Rh2S3 [Fddd], (103) surface, from the bulk band edges by ML-HSE06 => ionisation energy 6.05 eV
orthorhombic SiSe2 [Ibam, #72], (100)-oriented surface, from the bulk band edges by ML-r2SCAN+rVV10 => ionisation energy 5.89 eV
Ca2BiMoO6 [P21/c], (10-1) surface, from the bulk band edges by ML-r2SCAN+U => ionisation energy 4.24 eV
cubic BaF2 [Fm-3m, #225], (100)-oriented surface, from the bulk band edges by ML-HSE06 => ionisation energy 8.45 eV
tetragonal BaLa2MnSe5 [I4/mcm, #140], (100)-oriented surface, from the bulk band edges by ML-r2SCAN+rVV10 => ionisation energy 5.40 eV
CaC4O4 [I41/amd], (112) surface, from the bulk band edges by ML-r²SCAN => ionisation energy 6.54 eV
Mn3Ta2O8 [C2/c], (010) surface, from the bulk band edges by ML-r²SCAN => ionisation energy 5.47 eV
tetragonal NaBaAgSiO4 [I-4, #82], (100)-oriented surface, from the bulk band edges by ML-r²SCAN => ionisation energy 5.09 eV
triclinic CaRuSb2Te6 [P-1, #2], (110)-oriented surface, from the bulk band edges by ML-HSE06 => ionisation energy 4.88 eV
monoclinic Ba3ScInSb4 [Cc, #9], (010)-oriented surface, from the bulk band edges by ML-HSE06 => ionisation energy 3.65 eV
orthorhombic CrAsS3 [Pnma, #62], (001)-oriented surface, from the bulk band edges by ML-r2SCAN+rVV10 => ionisation energy 5.66 eV
cubic Ba4TiP4 [P-43n, #218], (211)-oriented surface, from the bulk band edges by ML-HSE06 => ionisation energy 2.93 eV
monoclinic Li5AlCdBi2O8 [P2_1/c, #14], (010)-oriented surface, from the bulk band edges by ML-r²SCAN => ionisation energy 5.08 eV
ScNbO4 [Cmc21], (010) surface, from the bulk band edges by ML-r²SCAN => ionisation energy 7.87 eV
orthorhombic K2Zn3S4 [Ibam, #72], (010)-oriented surface, from the bulk band edges by ML-HSE06 => ionisation energy 5.78 eV
AlNbBr6 [P-1], (-111) surface, from the bulk band edges by ML-r2SCAN+U => ionisation energy 6.12 eV
TmIn(BO3)2 [C2], (10-1) surface, from the bulk band edges by ML-HSE06 (remark: 4f levels left out) => ionisation energy 8.22 eV
KCd4P3 [R-3m], (0001) surface, from the bulk band edges by ML-HSE06 => ionisation energy 1.92 eV
monoclinic Ba2GeAs2 [P2_1/c, #14], (101)-oriented surface, from the bulk band edges by ML-HSE06 => ionisation energy 2.95 eV
rhombohedral NiOsF6 [R-3, #148], (10-11)-oriented surface, from the bulk band edges by ML-HSE06 => ionisation energy 8.08 eV
YGa3O6 [I41/acd], (112) surface, from the bulk band edges by ML-r²SCAN => ionisation energy 6.97 eV
MgBeHg6Se8 [P31m], (10-13) surface, from the bulk band edges by ML-r2SCAN+rVV10 => ionisation energy 5.63 eV
FeP2 [Pnnm], (110) surface, from the bulk band edges by ML-HSE06 => ionisation energy 6.24 eV
cubic Ca2GaNbO6 [Fm-3m, #225], (110)-oriented surface, from the bulk band edges by ML-r²SCAN => ionisation energy 7.01 eV